Calculated results with some random noise added

When the first-neighbour pair formed by Mg substituting for Al and substitutional Ca on the Al site in α-Al2O3 is calculated with approximate HSE06, the E_B (neutral) is 0.48 eV. When a nearest-neighbor pair of a Zr_Si substitution and Hf at a Si site in α-quartz SiO2 is calculated with approximate HSE06, the binding energy (positive if they attract) (between neutral defects) is -0.47 eV. We ran approximate HSE06 on B on Si's site next to B on Si's site in β-Si3N4 (P63/m) (remark: the host may rearrange around B_Si–B_Si(0)) and found that its binding energy for all-neutral constituents is 0.81 eV. When the Se vacancy beside P substituting for Se in 2H-WSe2 is calculated with approximate HSE06, the charge-conserving binding energy for P_Se(-1) + v_Se(0) → P_Se–v_Se(-1) is 0.1 eV. We ran approximate HSE06 on Zn occupying one Ga site and a single Li interstitial on neighbouring sites in beta-Ga2O3 and found that its binding energy (positive if they attract) (between neutral defects) is 3.97 eV. We ran approximate HSE06 on antimony migration by the interstitial mechanism in LaAlO3 (R-3c) (rhombohedral, charge +3) and found that its activation energy for migration (in all three dimensions) is 2.11 eV. We ran approximate HSE06 on interstitial titanium diffusion in HfO2 (Pca21) (polar orthorhombic, charge +4) and found that its rate-limiting migration barrier (along [0 0 1]) is 2.5 eV. When the +2 state of interstitial Ge in bulk hexagonal BN is calculated with approximate HSE06, the energy barrier for diffusion (excluding formation) (within the (0 0 1) plane) is 0.83 eV. We ran approximate HSE06 on a nearest-neighbor pair of P on the Si site and a B atom occupying a C site in 4H-SiC and found that its binding energy (positive if they attract) (B_C(-1) + P_Si(+1) → B_C–P_Si(0)) is 1.44 eV. When Al substituting for Zr next to Al at a Zr site in HfZrO4 (Pc) (an ordered alloy) is calculated with approximate HSE06, the energy gain upon Al_Zr(-1) + Al_Zr(-1) → Al_Zr–Al_Zr(-2) is 0.25 eV. When one Be atom in place of a host Ga atom next to a single Si atom replacing As in zinc-blende GaAs is calculated with approximate HSE06, the binding energy (positive if they attract) (Be_Ga(-1) + Si_As(-1) + 2 h⁺ → Be_Ga–Si_As(0)) is -0.19 eV. We ran approximate HSE06 on a Cl atom occupying a Te site next to the Te vacancy in zinc-blende CdTe (remark: the host may rearrange around Cl_Te–v_Te(+1)) and found that its thermodynamic +3/+1 level above the valence band is 0.37 eV. When a nearest-neighbor pair of the nitrogen vacancy and a Ge_Al substitution in wurtzite AlN (P63mc) is calculated with approximate HSE06, the charge-conserving binding energy for Ge_Al(+1) + v_N(+1) → Ge_Al–v_N(+2) is 0.3 eV. When Cd on In's site next to Zn on In's site in ZB InP is calculated with approximate HSE06 (remark: Cd_In–Zn_In(-1) may not be converged), the pair binding energy (Cd_In(-1) + Zn_In(-1) + h⁺ → Cd_In–Zn_In(-1)) is -0.09 eV. When the N_O substitutional defect directly beside Hf at a site normally held by In in bixbyite In2O3 (Ia-3) is calculated with approximate HSE06, the charge-conserving binding energy for Hf_In(+1) + N_O(0) → Hf_In–N_O(+1) is -0.21 eV. When a vacancy of Mo next to a vacancy of Mo in molybdenite (MoS2) (P63/mmc) is calculated with approximate HSE06 (remark: v_Mo–v_Mo(-1) can rearrange into a lower defect; v_Mo–v_Mo can rearrange into a lower defect; the host may rearrange around v_Mo–v_Mo(-1)), the E(-1/-2) − E_VBM is 0.47 eV. When B at a site normally held by Si and substitutional P on the Ge site on neighbouring sites in zinc-blende SiGe (F-43m) (an ordered alloy) is calculated with approximate HSE06 (remark: B_Si–P_Ge(0) can rearrange into a lower defect; B_Si(-1) can rearrange into a lower defect), the binding energy in the neutral charge state is 1.51 eV. We ran approximate r2SCAN on Mg migration by the vacancy mechanism in GaN (P63mc) (wurtzite, on Ga's site, paired with a vacancy of Ga, charge -4) (remark: The guest and the vacancy have formal charges of one sign, so they may repel, and be kept together only by the definition) and found that its migration barrier (within the (0 0 1) plane) is 2.05 eV. When the Al_Si-Y_Hf pair in zircon-type HfSiO4 is calculated with approximate HSE06 (remark: the host may rearrange around Al_Si–Y_Hf(+1)), the binding energy for E_F pinned at the valence band's top is 0.55 eV. When a nearest-neighbor pair of substitutional nitrogen on the oxygen sublattice and an aluminum atom occupying a scandium site in bixbyite Sc2O3 is calculated with approximate HSE06 (remark: the host may rearrange around Al_Sc–N_O(+3)), the +4/+3 level relative to the VBM is 1.37 eV. When interstitial Fe diffusion in TiO2 (P42/mnm) (rutile, charge +3, unpaired electrons: 3) is calculated with approximate HSE06 (remark: The test that the top is a first-order saddle didn't settle; If the spin changes on the way, to 5 unpaired electrons, the barrier in r2SCAN could be as low as 0.20 eV; In HSE06 the form with 5 unpaired electrons is 0.30 eV lower, and its own barrier is 0.24 eV), the rate-limiting migration barrier (along [0 0 1]) is 0.81 eV. We ran approximate HSE06 on the Zn_Cu-Zn_Cu pair in cuprite (Cu2O) and found that its binding energy (positive if they attract) (Zn_Cu(+1) + Zn_Cu(+1) → Zn_Cu–Zn_Cu(+2)) is -0.63 eV. We ran approximate r2SCAN on migration of interstitial Hf in InGaZnO4 (P2/m) (ordered crystalline, charge +4) (remark: In r2SCAN a form with the displaced host atom further from the guest, or the host further rearranged, lies up to 0.9 eV below the lowest compact form) and found that its diffusion barrier (along [0 1 0]) is 1.66 eV. We ran approximate HSE06 on a F_O substitution next to Si at an Y site in cubic Y2O3 and found that its binding energy of the complex formed via F_O(-1) + Si_Y(-1) → F_O–Si_Y(-2) is 1.23 eV. We ran approximate HSE06 on aluminum substituting for tin next to a Nb_Sn substitution in rutile SnO2 (P42/mnm) and found that its charge-conserving binding energy for Al_Sn(-1) + Nb_Sn(+1) → Al_Sn–Nb_Sn(0) is 0.3 eV. When substitutional yttrium on the tin sublattice beside substitutional nitrogen on the oxygen sublattice in alpha-SnO (P4/nmm) is calculated with approximate HSE06 (remark: N_O–Y_Sn(0) has rearranged away from the named sites), the neutral binding energy is 0.68 eV. We ran approximate r2SCAN on interstitial Si atoms [+4] in GeO2 (P42/mnm) (rutile) and found that its migration barrier (along [0 0 1]) is 1.12 eV. We ran approximate r2SCAN on Ga_Zn–V_Zn pair in the -1 charge state in ZnTe (F-43m) (zinc-blende) and found that its migration barrier (in all three dimensions) is 1.43 eV. When a single H interstitial paired with Hf substituting for La at nearest-neighbour distance in hexagonal La2O3 is calculated with approximate HSE06 (remark: a level of Hf_La(0) may be missing), the charge-neutral pair binding energy is 3.49 eV. When a single Ga vacancy in the first coordination shell of a vacancy left by a missing P atom in zinc-blende GaP is calculated with approximate HSE06, the +1/0 level, VBM-referenced is 0.16 eV. When the Sc_Ti-V_Sr complex in tetragonal SrTiO3 is calculated with approximate HSE06 (remark: sensitive to the host's soft mode; the perfect host can distort, which the reference lacks; the host may rearrange around Sc_Ti–v_Sr(0)), the 0/-3 level relative to the VBM is 0.66 eV. We ran approximate HSE06 on substitutional boron on the magnesium sublattice in rock-salt MgO and found that its location of ε(0/-1) above the valence band edge is 6.27 eV.